A fitted model's guesses for known or invented materials (not first-principles results):

Formula	Symmetry	Theory	Modulus of hydrostatic compression [GPa]
Ba3SrY2Sb2O12	R3	ML-r2SCAN	139
tetragonal Cr2 Pd9 Pt1	P4/mmm	ML-r2SCAN	180
cubic Al2 Rh1	Fd-3m	ML-r2SCAN	154
Ti2GaN	P63/mmc	ML-r2SCAN	171
orthorhombic As1 Cd1 Ga1 S1	Pmm2	ML-r2SCAN+rVV10	66
monoclinic F8 Fe3 Zn2	C2/m	ML-r2SCAN	80
tetragonal Cu3 Mg1 Sc12	P4/mmm	ML-r2SCAN	62
tetragonal Ba7 Bi3 O2	I4/mmm	ML-r2SCAN+rVV10	38